an ML model of a learned potential predicts that a-As31Se8Si13Te48 has a mass density of 4.75 g/cc.
an ML model of a learned potential gives a-Ge2S87Si11 a mass density of 1.88 g/cc.
an ML model of a learned potential predicts that amorphous Ti71Si19Sr10 oxide has a mass density of 3.93 g/cc.
an ML model of a learned potential predicts that amorphous Si89Ti11 oxide has a mass density of 2.23 g/cc.
an ML model of a learned potential predicts that amorphous Si68Y21Ti11 oxynitride with 17% N has a mass density of 3.15 g/cc.
an ML model of a learned potential predicts that a-Mg0.57Ta0.34Si0.09O1.6 has a mass density of 5.20 g/cc.
an ML model of a learned potential gives a-Si0.33La0.31Al0.21Mg0.15O1.59 a mass density of 4.03 g/cc.
an ML model of a learned potential predicts that amorphous Ge12Ga9Te29Se50 has a mass density of 4.72 g/cc.
an ML model of a learned potential gives amorphous Sb94Mg6 oxide a mass density of 4.35 g/cc.
an ML model of a learned potential predicts that amorphous Sb68Al26Ti6 oxide has a mass density of 4.17 g/cc.
an ML model of a learned potential predicts that a-Ga13Ge13Sb8Se66 has a mass density of 4.48 g/cc.
an ML model of a learned potential gives amorphous As62La38 oxide a mass density of 4.75 g/cc.
an ML model of a learned potential gives a-La0.46Si0.41Al0.13OxNy (N/(N+O) = 0.14) a mass density of 4.62 g/cc.
an ML model of a learned potential predicts that amorphous Y62Si31La7 oxide has a mass density of 4.55 g/cc.
an ML model of a learned potential predicts that a-Si0.58Y0.32Ta0.1O1.89 has a mass density of 3.78 g/cc.
an ML model of a learned potential gives a-Sb11Si21Te68 a mass density of 4.86 g/cc.